LaAg2Sn2 (space group I4/mmm)
functional: ML-DFT (r2SCAN)
absorption of a small sphere in water (400 to 700 nm): 16 μm²/μm³

La2OTeF2 (space group R-3m)
functional: ML-DFT (r2SCAN)
electron Frohlich coupling: 3.4

Rb2Pb3Cu2As2S10 (space group C2/m)
functional: ML-r²SCAN+rVV10 and r²SCAN
hole polaron mass: 3.2 m_e

Rh2SnTe6 (space group C2/m)
functional: ML-r²SCAN+rVV10
density: 7.6 g/cm³

BaPdTeO6 (space group P312)
functional: ML-DFT (r2SCAN)
strongest infrared line: 508 cm-1

CsEu2Sc2I7Cl7 (space group P-4)
functional: ML-r²SCAN+rVV10
estimated band gap with spin-orbit coupling: 0.0 eV

KVOF3 (space group C2/m)
functional: ML-r²SCAN+U
estimated least direct gap: 2.4 eV

C5H11CuBrO7S (space group Pmn21)
functional: ML-r²SCAN+rVV10
hole density of states mass: 8 m_e